Machine-learning estimates, not calculations

[ML-estimated r2SCAN+rVV10] orthorhombic SrRuO3(010) on top of cubic NiAl(110): work of separation per unit area = 2.7 J m-2
[ML-estimated r2SCAN+rVV10] tetragonal CdGeAs2(100) on top of rhombohedral NaInSe2(10-14): work of separation per unit area = 0.58 J m-2
[ML-estimated r2SCAN+rVV10] β-W(110) on top of hexagonal ScB2(10-11): work of separation per unit area = 4.24 J m-2
[ML-estimated r2SCAN+rVV10] rhombohedral RbTmS2(10-11) on top of rhombohedral KYS2(10-11): work of separation per unit area = 1.19 J m-2
[ML-estimated r2SCAN+rVV10] cubic LaCd(110) on top of fcc Cu(100): work of separation per unit area = 2.43 J m-2
[ML-estimated r2SCAN+rVV10] TaN(10-10) (P-6m2) on top of orthorhombic Nb2B3(111): work of separation per unit area = 1.98 J m-2
[ML-estimated r2SCAN+rVV10] orthorhombic Cu2SnTe3(010) on top of cubic VN(100): work of separation per unit area = 0.6 J m-2
[ML-estimated r2SCAN+rVV10] orthorhombic CrB(010) on top of cubic MgSe2(100) (remark: this method failed a lab check: work of separation): work of separation per unit area = 2.39 J m-2
[ML-estimated r2SCAN+rVV10] P-4m2 InGaP2(112) [zincblende (110)] on I-42d CuInSe2(110): work of separation per unit area = 1.39 J m-2
[ML-estimated r2SCAN+rVV10] Pm-3m YAg(110) on Im-3m Mo(110): work of separation per unit area = 3.17 J m-2
[ML-estimated r2SCAN+rVV10] orthorhombic RuB2(110) on top of hexagonal Zr5Al3C(10-10): work of separation per unit area = 4.1 J m-2
[ML-estimated r2SCAN+rVV10] Os(0001)/IrO2(110) (rutile type) (remark: this method has passed no lab check, and failed one on pairs that react): interface separation energy = 2.65 J m-2